Surrogate-model predictions for possibly hypothetical materials (not simulated directly).

With ML-r²SCAN+rVV10, we obtain for bilayer Mn(GeH)₂ (remark: this method failed a lab check) a work of separation of 0.39 J/m².

Calculations on bilayer CaI₂ with ML-r²SCAN+rVV10 (remark: this method failed a lab check) yield a work of separation of 0.16 J/m².

With ML-r²SCAN+rVV10, we obtain for bilayer TaMn₂Te₃ (remark: this method failed a lab check) a work of separation of 0.33 J/m².

With ML-r²SCAN+rVV10, we obtain for bilayer LiNH₃I (remark: this method failed a lab check) a work of separation of 0.27 J/m².

Calculations on bilayer TiOSe with ML-r²SCAN+rVV10 (remark: this method failed a lab check) yield a work of separation of 0.32 J/m².

With ML-r²SCAN+rVV10, we obtain for bilayer AlNH3F3 (remark: this method failed a lab check) a work of separation of 0.58 J/m².

With ML-r²SCAN+rVV10, we obtain for bilayer MgGeTe₃ (remark: this method failed a lab check) a work of separation of 0.27 J/m².

Calculations on bilayer Ti₅P₂Te₄ with ML-r²SCAN+rVV10 (remark: this method failed a lab check) yield a work of separation of 0.38 J/m².

With ML-r²SCAN+rVV10, we obtain for bilayer TiVTe₄ (remark: this method failed a lab check) a work of separation of 0.36 J/m².

With ML-r²SCAN+rVV10, we obtain for the Al₂Pb₂O₅(OH)₄ bilayer (space group No. 1) (remark: this method failed a lab check) a work of separation of 0.60 J/m².

Calculations on bilayer SrSb2Cl12 with ML-r²SCAN+rVV10 (remark: this method failed a lab check) yield a work of separation of 0.21 J/m².

With ML-r²SCAN+rVV10, we obtain for bilayer TaCa₂S₂ (remark: this method failed a lab check) a work of separation of 0.39 J/m².